Learned estimates of DFT results

1. Ba5Zn5Ga2 [C2/m]: ML-r2SCAN estimated VBM–CBM gap 0.00 eV